Machine-learning estimates (not simulated directly).

ML-r2SCAN+U shifted to the HSE06 gap run on Cu2NiF6 [P21, No. 4] finished: direct-transition absorption onset at α = 1 × 10⁴ cm⁻¹ = 4.46 eV
ML-r2SCAN+rVV10 and r2SCAN run on Sb2SiS5 [P21212] finished: ω_LO,max = 581 cm^-1
ML-r2SCAN shifted to the HSE06 gap run on TlInF6 [P21/m, No. 11] finished: estimated absorption edge offset above E_g = 0.345 eV
ML-r2SCAN meta-GGA run on Zr5Sc4AlH3N2 [P63/mmc, No. 194] finished: interband ε_2 averaged over 800–2500 nm = 28.9
ML-r2SCAN meta-GGA run on Ca9In16Ga8 [P63cm, No. 185] finished: ε″ (interband, 1 eV) = 47.5
ML-r2SCAN meta-GGA run on Na3Ca3AlP4 [P63mc, No. 186] finished: Fröhlich α (electrons) = 1.11
ML-r2SCAN+rVV10 with HSE06 band edges run on fcc Pd(111) contact to rhombohedral CaMgC2O6(21-34) (remark: this method failed a lab check) finished: hole barrier height = 3.67 eV
ML-r2SCAN meta-GGA run on (100)-oriented MgBeF4 surface [Pnma, No. 62] finished: direction-averaged surface stress (tensile positive) = -0.06 N/m
ML-r2SCAN+rVV10 and r2SCAN run on C2H5CsN3O3AsS2 [P-1, No. 2] finished: hole Fröhlich coupling constant = 9.9
ML-r2SCAN+rVV10 shifted to the HSE06 gap run on Bi2Sb4Te4S2I21 [P3m1, No. 156] finished: maximum theoretical PV efficiency for a 0.5-micrometer-thick absorber (direct absorption only) = 24.3 %
ML-r2SCAN+rVV10 run on Pm-3m ScPt3(110) on C2/m Nb2Se(100) finished: work function difference (ScPt3 minus Nb2Se) = 0.87 eV
ML-r2SCAN meta-GGA run on Cu2NiPd4As3 [P-4m2] finished: maximum ρλ over the transport axes = 17.2 ×10⁻¹⁶ Ω m²
ML-r2SCAN meta-GGA run on AlSiAg [P-62m, No. 189] finished: ε″ (interband, 1 eV) = 30.3
ML-r2SCAN meta-GGA run on Mg9ZrSn4BiSb2 [R3m, No. 160] finished: ε″ (interband, 0.5 eV) = 8.2
ML-HSE06 hybrid DFT run on (10-1)-oriented Cs6InAs3 surface [P21/m, No. 11], from the bulk band edges finished: conduction band minimum below the vacuum level = 0.93 eV
ML-r2SCAN+rVV10 run on CuPd(110) on a β-silicon nitride-structured Si3N4(0001) substrate finished: interfacial separation = 1.61 Å